Estimated by a model fitted to DFT

compound	symmetry	case	theory	remark	result
4H-SiC	P63mc	N on C's site next to O on Si's site	surrogate HSE06 hybrid DFT	-	binding energy (energy released on pairing) for N_C⁺¹ + O_Si⁺¹ ⇌ (N_C-O_Si)⁺² 0.45 eV
baddeleyite-type hafnia	-	Y_Hf–P_Hf center	ML-estimated HSE06 hybrid DFT	shallow levels aren't counted	(+1/0) CTL above the VBM 0.58 eV